Estimates, from a fitted model

Columns: ML-estimated melting temperature [K]; ML-estimated heat of formation [eV/at.]; ML-estimated Debye temperature [K]; ML-estimated incompressibility [GPa]; ML-estimated atomic volume [Å³]
CsCaI3: 925 -1.87 118 13.1 45
Rb3GdCl6 (Fm-3m): 1041 -2.41 168 17.4 35
Tl2GeSb2S6 (P-3): 768 -0.37 171 22.2 26
Ag2Sb2Ti: 1097 -0.24 202 73 21
NbPO4: 1220 -2.65 454 60 12.7
IrTl: 1446 0.24 171 133 18.6
EuNd2Se4: 1822 -2.22 222 64 27
SeF4: 250 -1.68 184 10.8 15.7
FeGeAs2P4: 1046 -0.23 503 104 16.4
RbPr2: 819 0.07 111 11.7 49
rubidium calcium tribromide: 970 -2.29 161 17.7 35
Ce2Fe7Ge4 (Pnma): 1456 -0.40 345 121 15.6
Rb2Nb6InBi2I19: 857 -0.73 117 17.8 37
MnScYTe4: 1507 -1.24 199 42.8 30
Li2ZnSiTe4: 976 -0.63 189 31.0 28
H5SeCl3O7: 255 -0.52 208 11.3 14.3